LaLu3O6 [C2/c] by ML-r²SCAN → effective hole mass for density of states calculations 4.2 m_0